# Approximate values from a learned model for possibly hypothetical materials

Formula	Space group	Functional	Result
orthorhombic TmNiGa4 intermetallic	#63	ML-DFT (r2SCAN)	plasma frequency 4.81 eV
trigonal YAgAu2Al2 intermetallic	#164	ML-r2SCAN, from the Fermi surface	mean plasma frequency 5.75 eV
tetragonal V8Ru4Pd3 intermetallic	#139	ML-DFT (r2SCAN)	plasma frequency 3.01 eV
BaCa2GaN	P4/mmm	ML-r2SCAN+rVV10	plasma frequency 2.40 eV
tetragonal Sn5Pd3 intermetallic	#115	ML-DFT (r2SCAN)	plasma frequency 5.00 eV
trigonal EuZn2Ni5SnAs3	#164	ML-DFT (r2SCAN)	plasma frequency 3.66 eV
Y5Sn11B3Pd	P-6m2	ML-DFT (r2SCAN)	plasma frequency 3.77 eV
tetragonal YSb4Ir4Pt	#139	ML-DFT (r2SCAN)	plasma frequency 3.61 eV
monoclinic Au8Pt2Si (gold platinum silicide)	#12	ML-DFT (r2SCAN)	plasma frequency 5.56 eV
hexagonal Ti5OsGa3 intermetallic	#193	ML-DFT (r2SCAN)	plasma frequency 2.05 eV
TaPdNi4	F-43m	ML-DFT (r2SCAN)	plasma frequency 3.24 eV
monoclinic Ag3In2Sn2 intermetallic	#12	ML-DFT (r2SCAN)	plasma frequency 6.38 eV
tetragonal MnGa12 intermetallic	#139	ML-DFT (r2SCAN)	plasma frequency 5.24 eV
Ti3Ru4Sr	R-3m	ML-DFT (r2SCAN)	plasma frequency 4.17 eV
orthorhombic Sc6Pt5Ni intermetallic	#65	ML-DFT (r2SCAN)	plasma frequency 6.09 eV
orthorhombic LaRuOsSi2 (lanthanum ruthenium osmium silicide)	#67	ML-DFT (r2SCAN)	plasma frequency 3.80 eV